Estimates, from a fitted model

Columns: ML-estimated formation energy [eV/atom]; ML-estimated hardness [gigapascals]
ErPt is -1.20 3.52
HfCu is -0.19 3.55
CoI3 is -0.26 1.23
GdTa12 is -0.01 3.83
CsH3F4 is -2.04 0.61
B3Rh is -0.20 19.8
FeI3 (iron(III) iodide) is -0.30 0.91
CBr3 (space group P6_3/m) is -0.01 0.72
EuI3 (europium(III) iodide) is -1.50 0.78
Fe2.97Ru0.33Ge is -0.12 4.67
LiH2 is -0.28 1.33
ZnPd5 is -0.24 2.08
NaBrO4 is -0.42 1.01
TlAsO4 (thallium(III) arsenate) is -1.19 3.94
LiH2F3 is -2.20 0.72
YMoN3 is -0.99 7.7